Approximate values: calculated results with some random noise added.

Density functional theory with approximate hybrid DFT (HSE06) puts the metastable charge-state transition level (−/0) under the CBM for the P–P complex (PTe–PTe) in cubic ZnTe (remark: a level of P_Te–P_Te(-1) may be missing; a lower state of P_Te–P_Te(-1) may be missing) at 2.03 eV.
For N on O's site next to Ta on Zr's site in monoclinic ZrO2 (P21/c), approximate hybrid DFT (HSE06) gives the metastable charge-state transition level (3+/4+) under the CBM as about 3.87 eV.
The approximate hybrid DFT (HSE06) value of the metastable charge-state transition level (2−/−) under the CBM for F on O's site next to Mg on Sc's site in cubic Sc2O3 (Ia-3) (remark: a level of F_O–Mg_Sc(-2) may be missing) is -0.05 eV.
The approximate hybrid DFT (HSE06) value of the metastable charge-state transition level (2−/−) under the CBM for the vacancy–S complex (VGa–SO) in monoclinic Ga₂O₃ (remark: S_O–v_Ga can rearrange into a lower defect) is about 1.12 eV.
For reference, the approximate hybrid DFT (HSE06) metastable charge-state transition level (0/+) under the CBM for O on N's site next to P on Si's site in β-Si3N4 (P63/m) is about 4.09 eV.
Approximate hybrid DFT (HSE06) metastable charge-state transition level (−/0) under the CBM for F on O's site next to a vacancy of Sn in rutile SnO2 (P42/mnm) (remark: the host may rearrange around F_O–v_Sn(0); F_O–v_Sn can rearrange into a lower defect): about 0.81 eV.
Q: What is the approximate hybrid DFT (HSE06) metastable charge-state transition level (5−/4−) under the CBM for P on Si's site next to a vacancy of Si in beta-Si3N4 (P63/m) (remark: P_Si–v_Si(-5) may not be converged; P_Si–v_Si can rearrange into a lower defect)? A: about 1.12 eV.
In approximate hybrid DFT (HSE06), the metastable charge-state transition level (−/0) under the CBM associated with the N–Hf complex (Nᵢ–Hf_Al) in wurtzite AlN is 0.1 eV.
For reference, the approximate hybrid DFT (HSE06) metastable charge-state transition level (3−/2−) under the CBM for the vacancy–Y complex (VO–YHf) in HfO₂ (No. 29) is 1.02 eV.
Estimated metastable charge-state transition level (0/+) under the CBM for the F–F complex (FO–FO) in cubic Y₂O₃ (No. 206) (approximate hybrid DFT (HSE06)): 0.93 eV.
In the approximate hybrid DFT (HSE06) description of C on O's site next to interstitial F in monoclinic HfO2 (P21/c) (remark: C_O–F_i(+3) can rearrange into a lower defect; C_O–F_i can rearrange into a lower defect), the metastable charge-state transition level (2+/3+) under the CBM is about 2.7 eV.
With approximate hybrid DFT (HSE06), the metastable charge-state transition level (6+/7+) under the CBM for the Si–S complex (SiGa–SO) in monoclinic Ga₂O₃ (remark: S_O–Si_Ga(+7) may not be converged; the host may rearrange around S_O–Si_Ga(+7)) is about 3.03 eV.
With approximate hybrid DFT (HSE06), the metastable charge-state transition level (+/2+) under the CBM for the Cl–C complex (ClO–CO) in m-ZrO₂ (remark: a level of C_O–Cl_O may be missing) is 2.31 eV.
System: the H–N complex (Hᵢ–N_C) in 4H-SiC; functional: approximate hybrid DFT (HSE06); metastable charge-state transition level (0/+) under the CBM: about 2.66 eV.
For the metastable charge-state transition level (−/0) under the CBM for the P–La complex (PSi–LaHf) in hafnon (HfSiO₄), the approximate hybrid DFT (HSE06) value is about 0.43 eV.
